Hf3GeO8 (P-43m); ML-GW (G₀W₀@r2SCAN); predicted band gap: 6.73 eV
Ba$_2$Nb$_2$O$_7$ (P1); ML-QSGW; predicted band gap: 5.76 eV